Output of a DFT surrogate for possibly hypothetical materials (not simulated directly):

Calculations on Y$_5$Au$_4$In [P4/mmm, no. 123] with ML-r²SCAN yield a lowest volume plasmon energy E$_p$ of 12 eV.
Calculations on Y6PdAg [I4/mmm] with ML-r²SCAN yield a lowest volume plasmon energy E$_p$ of 12 eV.
With ML-r²SCAN, we obtain for Pt9In2Ag [P4/mmm] a lowest volume plasmon energy E$_p$ of 23 eV.
With ML-r²SCAN, we obtain for Ba3ScIn4 [P4/mmm] a lowest volume plasmon energy E$_p$ of 10 eV.
With ML-r²SCAN, we obtain for La$_2$ZrNbN$_4$ [P2/m, no. 10] a lowest volume plasmon energy E$_p$ of 7 eV.
With ML-r²SCAN, we obtain for Li$_9$Y$_2$Co$_3$Si$_9$ [P$\bar{1}$, no. 2] a lowest volume plasmon energy E$_p$ of 15 eV.
Calculations on Ca$_4$Bi$_2$N [I4/mmm, no. 139] with ML-r2SCAN+rVV10 yield a lowest volume plasmon energy E$_p$ of 3 eV.
With ML-r²SCAN, we obtain for NiPt$_6$Cu [P4/mmm, no. 123] a lowest volume plasmon energy E$_p$ of 23 eV.
Calculations on La$_3$Se$_5$ [P6$_3$/mcm, no. 193] with ML-r2SCAN+rVV10 yield a lowest volume plasmon energy E$_p$ of 1 eV.
Calculations on K$_2$NaMgF$_6$ [Fm$\bar{3}$m, no. 225] with ML-r²SCAN yield a lowest volume plasmon energy E$_p$ of 2 eV.
With ML-r²SCAN, we obtain for HoZnAsN [R3m] a lowest volume plasmon energy E$_p$ of 11 eV.
With ML-r²SCAN, we obtain for Hf$_2$TaIn [P4/mmm, no. 123] a lowest volume plasmon energy E$_p$ of 17 eV.
Calculations on HfZrYNb [P4mm, no. 99] with ML-r²SCAN yield a lowest volume plasmon energy E$_p$ of 14 eV.
With ML-r²SCAN, we obtain for Ti$_2$Ir$_2$In$_3$ [R$\bar{3}$m, no. 166] a lowest volume plasmon energy E$_p$ of 13 eV.
Calculations on SY$_2$Ga$_9$ [P4/mmm, no. 123] with ML-r²SCAN yield a lowest volume plasmon energy E$_p$ of 14 eV.
Calculations on La6Ir3In [P63mc] with ML-r²SCAN yield a lowest volume plasmon energy E$_p$ of 11 eV.
Calculations on Ba$_2$Pd [P6$_3$mc, no. 186] with ML-r2SCAN+rVV10 yield a lowest volume plasmon energy E$_p$ of 6 eV.
Calculations on Ba$_3$Cu$_4$Mg$_2$ [C2/m, no. 12] with ML-r²SCAN yield a lowest volume plasmon energy E$_p$ of 8 eV.
Calculations on Th$_{10}$Ge$_6$B [Pm$\bar{3}$, no. 200] with ML-r²SCAN yield a lowest volume plasmon energy E$_p$ of 15 eV.
With ML-r²SCAN, we obtain for Y$_5$ZrFe$_9$B$_2$Ir$_6$Ru$_5$ [P4/mbm, no. 127] a lowest volume plasmon energy E$_p$ of 15 eV.
Calculations on La$_8$Te$_4$Zr$_3$S [P6$_3$mc, no. 186] with ML-r²SCAN yield a lowest volume plasmon energy E$_p$ of 13 eV.
With ML-r²SCAN, we obtain for YTm$_2$Pt$_6$O$_{18}$ [R3c, no. 161] a lowest volume plasmon energy E$_p$ of 5 eV.
Calculations on Cu$_2$Zn$_3$O$_4$ [Pca2$_1$, no. 29] with ML-r²SCAN yield a lowest volume plasmon energy E$_p$ of 4 eV.
Calculations on U$_3$Ag$_3$Sn$_4$ [I$\bar{4}$3d, no. 220] with ML-r²SCAN yield a lowest volume plasmon energy E$_p$ of 13 eV.
With ML-r²SCAN, we obtain for Ti$_8$Sn$_4$TaN$_3$ [P$\bar{3}$m1, no. 164] a lowest volume plasmon energy E$_p$ of 16 eV.
With ML-r²SCAN, we obtain for Mg$_2$Zn [Imm2, no. 44] a lowest volume plasmon energy E$_p$ of 11 eV.
With ML-r²SCAN, we obtain for Zr$_2$TaCo$_2$ [Immm, no. 71] a lowest volume plasmon energy E$_p$ of 17 eV.
Calculations on Sr$_3$Ca$_2$Zn$_2$ [C2/m, no. 12] with ML-r²SCAN yield a lowest volume plasmon energy E$_p$ of 8 eV.
Calculations on YRu$_2$RhB [P4/mmm, no. 123] with ML-r²SCAN yield a lowest volume plasmon energy E$_p$ of 13 eV.
Calculations on Ag$_2$InZn [R$\bar{3}$m, no. 166] with ML-r²SCAN yield a lowest volume plasmon energy E$_p$ of 9 eV.
With ML-r²SCAN, we obtain for ordered Ba$_{0.25}$Ca$_{0.75}$Pd$_2$ [P3m1, no. 156] a lowest volume plasmon energy E$_p$ of 8 eV.
With ML-r²SCAN, we obtain for CeFeGaAl$_2$ [Imm2, no. 44] a lowest volume plasmon energy E$_p$ of 14 eV.